Formula  Symmetry  Functional  Remark  Result
IrF3 (10-14) (R-3c) deposited on PdCu3 (100) (Pm-3m)  -  ML-r²SCAN+rVV10  this method failed a lab check  ideal work of separation 2.48 J m⁻²
monoclinic B1 F7 S1  Cm  ML-HSE06  -  predicted band gap 7.72 eV
cubic Ca6 Mn1 O8  Fm-3m  ML-HSE06  -  clamped-ion dielectric permittivity ε(∞) 3.54
triclinic Ca1 O7 Sn1 Ti2  P-1  ML-r2SCAN  -  high-frequency dielectric constant ε_∞ (r2SCAN) 4.85
monoclinic Cu2 Mg1 S1 Sn1 Te3  Cm  ML-r2SCAN  -  formation energy per atom -0.46 eV per atom
orthorhombic Co1 Ga1 Mn1 Pt1  Pmmm  ML-r2SCAN  -  incompressibility 176 GPa
orthorhombic Nb1 Np2 O12 Te4 Tm1  Pnnm  ML-r2SCAN  -  modulus of rigidity (G) 38.6 GPa
non-crystalline (B2O3)0.361(In2O3)0.319(SiO2)0.319  -  ML-r2SCAN  a learned potential made the glass  static dielectric constant 8.2